Surrogate-model predictions for possibly hypothetical materials

Compound  Symmetry  Case  Method  Remark  Result
GeSiSe4  I-4  -  ML-r2SCAN  without LO-TO splitting  highest-frequency Γ mode without LO–TO splitting 429 cm^-1
amorphous S43Se57  -  -  ML-r²SCAN+D3  a learned potential made the glass  estimated Eg excluding tail states 1.9 eV
La3N2Se  Cmcm  La and Se on each other's sites, charge: 0  ML-r2SCAN  -  site-exchange energy for two neighboring atoms 5.9 eV
HgSc₂Ge₂  I4mm  -  ML-r2SCAN  -  modulus of elasticity in shear 32 GPa
BeGa₂SiN₄  P2/c  -  ML-DD-RSH-CAM with spin-orbit coupling  -  estimated energy gap 5.4 eV
amorphous Hf72Mg20Ti8 oxide  -  -  ML-r2SCAN  a learned potential made the glass  low-frequency dielectric constant 19
PdGeO4  C2/m  N on O's site  ML-HSE06  further charges may be stable  transition level ε(-/0) measured from the VBM 2.2 eV
SnO₂(100) (rutile structure) covered by Pd(111)  -  -  ML-r²SCAN+rVV10  this method failed a lab check  work of interfacial separation per unit area 1.4 J m⁻²
Ta₃NbW₂  P4/mmm  -  ML-r2SCAN  -  heat of formation 0.0 eV/atom
ZnGeSb₂  I4̄2d  Sb antisite on the Zn site (Sb_Zn)  ML-r²SCAN with HSE06 band edges  further charges may be stable  transition level ε(-/0) measured from the VBM 0.6 eV
Cs₆YU₃AgP₂Se₁₅  P3̄1c  -  ML-HSE06  -  estimated energy gap 1.6 eV
CaLaMnMoO₆  Pc  -  ML-r²SCAN+U  -  me* 5 m_0
Bi2ZnO4  Cmce  -  ML-r2SCAN  -  heat of formation -1.3 eV/atom
Ba₉Ca₇Al₁₀Ga₆Ag₃(0001) surface  R3̄m  -  an ML model of the study of adsorption in HSE06+D4 (starting from r²SCAN's structures)  -  HSE06-D4 adsorption energy of OH -1.8 eV
Tl₂ZrTe₃  P2₁/m  -  ML-r2SCAN  -  electronic contribution to the dielectric constant from r2SCAN 14
cubic BeSe(100) covered by tetragonal Cu₂ZnGeS₄(001)  -  -  ML-r²SCAN+rVV10 with HSE06 band edges  -  band offset VBM(Cu₂ZnGeS₄) − VBM(BeSe) -0.5 eV
Sc₂In₃(1 7 0) surface  Cmcm  -  ML-r2SCAN  -  work function φ 4.0 eV
amorphous cobalt-silicon-boron (46 at.% Co, 7 at.% Si and 47 at.% B)  -  -  ML-r2SCAN  a learned potential made the glass  per-atom formation energy -0.1 eV/atom
Cu₂CdGeTe₂S₂  C2  substitutional Mg on the Cu site (Mg_Cu)  ML-r²SCAN with HSE06 band edges  further charges may be stable  transition level ε(0/+) measured from the VBM 1.0 eV
BiScO₃/SrTiO₃ heterojunction, (001) orientation, at the in-plane lattice constant of BiAl₀.₂₅Sc₀.₇₅O₃  -  -  an ML model of a dielectric-dependent hybrid with spin–orbit coupling  this method failed a lab check  band offset VBM(BiScO₃) − VBM(SrTiO₃) 0.6 eV
YScTa₂Ge₂  P4mm  -  ML-r2SCAN  -  bulk modulus B 119 GPa
Th₂In₇O₁₃(1 1 0) surface  F4̄3m  -  ML-r2SCAN  -  specific surface energy 0.6 J m⁻²
Cmc21 K2Se3(110) on I4/mmm Ba2ZnN2(001)  -  -  ML-r²SCAN+rVV10 with HSE06 band edges  -  band offset VBM(K₂Se₃) − VBM(Ba₂ZnN₂) -1.0 eV
Li₃TiTl₄P₉O₂₈  P2₁/c  -  ML-r2SCAN  -  total (electronic + ionic) dielectric constant 11